Crystal & Symmetry & System & Functional & Remark & Result \\
\hline
Mg$_{17}$Sr$_2$ & P6$_3$/mmc, hexagonal & (10$\bar{1}$0) face & ML-DFT-r2SCAN & - & surface energy per unit area 0.72 J m⁻² \\
BiAgTe$_2$S$_6$ & P$\bar{1}$, triclinic & - & ML-GW (G₀W₀@r2SCAN) & - & estimated bandgap energy 1.18 eV \\
Pd$_3$NbGe$_2$ & P4/mmm, tetragonal & - & ML-DFT-r2SCAN & - & ħω_p 4.89 eV \\
BTaO$_4$ & P2/c, monoclinic & (010) face & ML-DFT-r2SCAN & - & surface energy per unit area 0.59 J m⁻² \\
Cd(0001) on top of tugarinovite-structured WO$_2$(111) & - & - & ML-r2SCAN+rVV10 & this method failed a lab check & W$_{sep}$ 0.91 J m⁻² \\
melt-quenched amorphous titanium silicon strontium oxide (Si/(Ti+Si+Sr) = 0.33, Sr/(Ti+Si+Sr) = 0.19) & - & - & ML-DFT-r2SCAN & a learned potential made the glass & estimated bandgap energy with band tails included 3.20 eV \\
AlPd$_6$Ta & P4/mmm, tetragonal & Pd vacancy diffusion, path: the easiest & ML-r2SCAN on a learned potential's paths & - & E$_{mig}$ 1.19 eV \\
SrScO$_5$As & C2/c, monoclinic & O interstitial migration, path: the easiest & ML-HSE06 on a learned potential's paths & - & E$_{mig}$ 0.81 eV \\
Rh(111) on top of Sr-terminated cubic perovskite-structured SrVO$_3$(001) & - & - & ML-r2SCAN+rVV10 & this method failed a lab check & W$_{sep}$ 1.29 J m⁻² \\
MnLiPO$_4$ & C2/c, monoclinic & - & ML-r2SCAN+U & - & electron effective mass 0.54 mₑ \\
crystalline Au$_3$Ta/a-SiO$_2$ interface & - & - & ML-DFT-r2SCAN & a learned potential made the glass & W$_{sep}$ (unrelaxed) 0.79 J m⁻² \\
Y$_3$K$_3$Sb$_4$ & I$\bar{4}$3d, cubic & K vacancy diffusion, ion charge: 3, path: the easiest & ML-HSE06 on a learned potential's paths & - & E$_{mig}$ 0.40 eV \\